Surrogate-model predictions

Calculations on an interstitial H atom and the Sc_Ga substitutional defect side by side in monoclinic Ga2O3 with estimated HSE06 yield a complex binding energy with E_F at the conduction band's bottom of 0.09 eV. With estimated r2SCAN, we obtain for diffusing B interstitials carrying total charge +1 in GeO2 (P3121) (α-quartz) an activation energy for migration of 1.48 eV.